A machine-learned model estimated all of the following values to approximate the stated functional; they are not calculations or measurements. Some random noise has been added.

The table lists the estimated r2SCAN best-site segregation energy for carbon occupying one Ge site located at the Ge (001)/PdSi (MnP type) boundary (remark: an idealized interface) as -0.2 eV.
For substitutional tellurium placed at the amorphous Ta$_{0.7}$Ga$_{0.3}$O$_{2.2}$-on-Si (001) interface (remark: an idealized interface; a learned potential made the glass), we find the estimated r2SCAN minimum segregation energy (interface minus semiconductor interior, at the most favourable site) to be about -0.8 eV.
If you need the energy of segregation (dopant at the optimal interface site minus dopant in the semiconductor) for selenium on the Ge sublattice in the interfacial region of Nb (bcc)/Ge (111) (remark: an idealized interface), estimated r2SCAN gives -2.4 eV.
Our estimated r2SCAN estimate of the best-site segregation energy for an extra vanadium atom between lattice sites sitting between the amorphous Hf$_{0.7}$Al$_{0.3}$O$_{1.59}$N$_{0.18}$ film and the SiGe (001) surface (remark: an idealized interface; a learned potential made the glass) is -0.6 eV.
Within the estimated r2SCAN approximation, the dopant segregation energy (positive if the dopant prefers the semiconductor interior to every interface site) for interstitial titanium at the junction of YGe and Si (110) (remark: an idealized interface) takes the value -1.9 eV.
Property: interfacial segregation energy; system: the Ba/Si (001) heterointerface hosting interstitial nitrogen (remark: an idealized interface); estimated r2SCAN value: -2.5 eV.
In estimated r2SCAN, the interface segregation energy (lowest-energy interface site minus semiconductor bulk site) associated with phosphorus on the Si sublattice at the interface between Er and Si (111) (remark: an idealized interface) is about -1.1 eV.
We report the estimated r2SCAN interfacial segregation energy (energy at the preferred interface site, taking the semiconductor interior as zero) for an interface between V$_3$Ge and Si (111) containing an extra sodium atom between lattice sites (remark: an idealized interface) as -0.8 eV.
The estimated r2SCAN interface segregation energy for the Lu (hcp)/SiGe (001) heterointerface hosting an interstitial sodium atom (remark: an idealized interface) is -1.1 eV.
The segregation energy (energy change on moving the dopant from inside the semiconductor to its most stable interface site) obtained with estimated r2SCAN for a single platinum interstitial at the interface of ErSi on Ge (110) (remark: an idealized interface) is -2.5 eV.
Question: For an interface between Hf$_2$Cu and Si (001) containing a single magnesium atom replacing Si (remark: an idealized interface), what is the interfacial segregation energy in estimated r2SCAN? Answer: about -3.1 eV.
Based on estimated r2SCAN, the best-site segregation energy (interface minus semiconductor interior) for manganese at an interstitial site at the junction of amorphous Tb$_2$O$_3$ and Si (001) (remark: an idealized interface; a learned potential made the glass) is estimated at -0.4 eV.
With estimated r2SCAN, the energy of segregation (dopant at the optimal interface site minus dopant in the semiconductor) for the Cl_i defect at the Si (111) face beneath a layer of Sc$_5$Si$_3$ (remark: an idealized interface) is -5.45 eV.
